1. V2I3Br3 (Pm): ML-r2SCAN+U+rVV10 effective mass of electrons 8.4 m₀
2. C8H8Cl2CuN2S2 (C2/c): ML-r2SCAN+rVV10 effective mass of electrons 23.0 m₀
3. cesium potassium bismuth chloride (Cs2KBi2Cl9) (P321): ML-r2SCAN+rVV10 effective mass of electrons 0.74 m₀
4. In3SnI5 (P212121): ML-r2SCAN+rVV10, without spin-orbit coupling, over all directions effective mass of electrons 0.72 m₀